ML-DFT (r2SCAN) predicts that O$_3$PbS$_2$ (Pbca) has a directionally averaged lattice thermal conductivity κ$_l$ at 300 K for a monoisotopic composition (Peierls–Boltzmann equation, r2SCAN) of 0.69 W/m-K. ML-DFT (r2SCAN) predicts that monoclinic NiO$_4$W has a static relative permittivity of 15.1. ML-r2SCAN+rVV10 gives monolayer PtS2 on AuIn2(111) a rigid work of separation of 0.61 J m-2. ML-r2SCAN with HSE06's shift gives a-Si$_{0.81}$Al$_{0.19}$O$_{1.659}$N$_{0.164}$ (remark: a learned potential made the glass; this method failed a lab check) a predicted optical band gap (Tauc) of 6.41 eV. ML-r2SCAN+rVV10, quasi-harmonic to first order predicts that AlP$_2$S$_6$Zn (P$\bar{3}$1c) has an average linear CTE at 300 K (r2SCAN) of 13.6 ×10⁻⁶ K⁻¹. ML-RPBE predicts that the (0001) face of LaNPd$_2$Y$_3$ (R$\bar{3}$m) has a DFT-RPBE OH adsorption energy of -2.25 eV. ML-r2SCAN+U predicts that F$_8$MoNa$_5$ (Cmmm) (remark: without LO-TO splitting) has a maximum zone-center phonon frequency (no LO-TO splitting) of 484 cm^-1. ML-RPBE gives the (110) face of LiO$_6$RbV$_2$ (C2/c) a DFT-RPBE adsorption energy E$_{ads}$ of H of -0.11 eV.